Rough figures, taken from calculations and perturbed at random

monoclinic HfO2, nearest-neighbour pair of the S-on-O substitution and substitutional Ti on the Hf site by approximate HSE06 → binding energy, neutral complex from neutral partners 0.57 eV
4H-SiC, complex of a Si antisite on the C site and a vanadium-for-Si substitution by approximate HSE06 → binding energy Eb ((Si_C–vanadium_Si) (q = +1) formed from Si_C (q = 0) + vanadium_Si (q = +1), > 0 is attractive) 0.88 eV